Machine-learning estimates for possibly hypothetical materials (not simulated directly)

Calculations on Fm-3m TiC(100) on Amm2 BaTiO3(100) with ML-r2SCAN+rVV10 with HSE06 band edges (remark: this method failed a lab check) yield an electron barrier of 0.66 eV. Calculations on the Te vacancy in orthorhombic N₂TeZr₂ (Cmc2₁, orthorhombic) with ML-HSE06 (remark: further charges may be stable) yield a transition level above valence band (0/-1) of 1.54 eV. Calculations on the (100) surface of W5C4Sb (Pmma) with ML-r²SCAN yield a work function of 4.68 eV. Calculations on amorphous B59H27N14 at 2.525 g/cm³ with ML-r2SCAN+rVV10 (remark: a learned potential made the glass) yield a formation energy of -0.07 eV/atom.